Estimates for ideal, clean interfaces

formula, method, remark, work of separation [J/m²]
Pd(001) on LaB₆(111), ML-estimated r2SCAN+rVV10, "this method has passed no lab check, and failed one on pairs that react", 2.9
Nb₄AlC₃(0001) on Co₃O₄(111), ML-estimated r2SCAN+rVV10, this method failed a lab check: work of separation, 5.1
Fm-3m Ag(100) on Pm-3m NbIr3(110), ML-estimated r2SCAN+rVV10, -, 3.4
LiPb(112̄0) on BaAgSb(0001), ML-estimated r2SCAN+rVV10, this method failed a lab check: work of separation, 0.5
P4/mbm YB4(100) on R-3m PtTe(0001), ML-estimated r2SCAN+rVV10, -, 1.6
YbIn(110) on SrNb₂O₆(010), ML-estimated r2SCAN+rVV10, this method failed a lab check: work of separation, 1.4
ErMg(100) on Sc₂Se₃(001), ML-estimated r2SCAN+rVV10, this method failed a lab check: work of separation, 2
Pm-3m YbIn(110) on Pnma TiSi(001), ML-estimated r2SCAN+rVV10, -, 2.1
Pt₂B(0001) on HfMo₂(110), ML-estimated r2SCAN+rVV10, -, 4.9
PtCoO₂(0001) on MgBe₂N₂(101̄1), ML-estimated r2SCAN+rVV10, this method failed a lab check: work of separation, 3.1
Pm-3m HfRu(111) on P63mc CdSe(0001)A, ML-estimated r2SCAN+rVV10, this method failed a lab check: work of separation, 2.2
RuB₂(110) on HfTe₃(001), ML-estimated r2SCAN+rVV10, -, 1